Wherever a method is named below, the value is a machine-learned estimate of what it would give, not a calculation or measurement. Some random noise has been added.

Note on Pd (001) on YOF (0001) with carbon at an areal density of 4.8 nm^-2 where the two meet (remark: not checked against measurements): relaxed work of separation (cost per unit area of detaching the film, with the impurity on the more favourable face) with ML-r²SCAN is about 0.12 J/m^2.
Turning to an interface holding 0.75 ML of nitrogen between Cr (110) and TiN (110) (remark: this method has passed no lab check, and failed one on pairs that react), the ML-r2SCAN+rVV10 relaxed work of adhesion amounts to 2.4 J/m^2.
ML-r²SCAN interfacial work of separation for Hf-terminated HfB2 (0001) coated with Ag (111), with fluorine impurities at 1.2e15 cm⁻² at the boundary (remark: not checked against measurements): 0.1 J/m^2.
Note on In (101) deposited over 1.2e15 atoms/cm² of carbon on VSi-terminated V3Si (001) (remark: not checked against measurements): relaxed separation work (lower of the values for leaving the impurity on the film or on the substrate) with ML-r²SCAN is about 0.6 J/m^2.
When Ag (111) bonded to IrO2 (110) with oxygen at 0.89 monolayer coverage in between (remark: not checked against measurements) is treated with ML-r²SCAN, the film-substrate work of separation (including relaxation, with the impurity remaining on the surface where it is more stable) is about 2.1 J/m^2.
Using ML-r²SCAN, we find that the interfacial dopant segregation energy for niobium at an interstitial site at the SiGe3 (001) face beneath a layer of amorphous Ta0.8Zr0.2O2.4 (remark: an idealized interface; a learned potential made the glass) is -4.25 eV.
This section concerns a single sulfur atom replacing Si where ScP meets Si (001) (remark: an idealized interface), whose bulk-to-interface transfer energy (dopant energy at the best interface site minus that in the semiconductor) in ML-r²SCAN is -2.27 eV.
The short answer is that the ML-r²SCAN interfacial dopant segregation energy for the lithium interstitial where amorphous Sc2O3 meets Si3Ge (001) (remark: an idealized interface; a learned potential made the glass) is about -2.21 eV.
In this work, the pairing energy (isolated defects minus complex) for neutral pair from neutral constituents for Mn on Zr's site next to interstitial Pd in monoclinic ZrO2 (P21/c) at the ML-HSE06 level is 4.6 eV.
As for an interstitial nitrogen atom located at the Si (001)/amorphous Y2O3 boundary (remark: an idealized interface; a learned potential made the glass), the interface segregation energy (lowest-energy interface site minus semiconductor bulk site) with ML-r²SCAN comes out at -2.2 eV.
Modelling an interface between YSi and SiGe (001) containing substitutional sulfur on the Si site (remark: an idealized interface) with ML-r²SCAN, one finds that the interfacial segregation energy (energy at the preferred interface site, taking the semiconductor interior as zero) is -4.5 eV.
Q: What is the ML-HSE06 pair binding energy (energy released on pairing) for neutral defects for the Mo_i–Mo_i complex in ferroelectric orthorhombic HfO2? A: about 1.90 eV.
Entry for a substitutional Cl impurity at the N site adjacent to a substitutional S impurity at the N site in c-boron nitride: ML-HSE06 binding energy for neutral defects (> 0 is attractive) = about 1.4 eV.
